Machine-learning estimates, not calculations

Hf at a site normally held by In paired with the Ba_Ga substitutional defect at nearest-neighbour distance in CuAu-I ordered InGaAs2 (an ordered alloy) was studied in ML-HSE06, where its binding energy (positive if they attract) (Ba_Ga(-1) + Hf_In(+1) → Ba_Ga–Hf_In(0)) equals 0.35 eV.
Within surrogate HSE06, a complex of one N atom in place of a host O atom and Na substituting for Ge at nearest-neighbour separation in alpha-quartz GeO2 (P3121) is found to have a complex binding energy for total charge +1 of 3.65 eV.
Within ML-predicted HSE06, the first-neighbour pair formed by one Si atom in an interstitial position and Li at an interstitial site in diamond cubic Si is found to have an energy released by the reaction Li_i(+1) + Si_i(+2) → Li_i–Si_i(+3) of -0.4 eV.
Within ML-predicted HSE06, one N atom in an interstitial position immediately neighbouring a single O vacancy in α-quartz SiO2 is found to have a neutral-state association energy of 2.31 eV.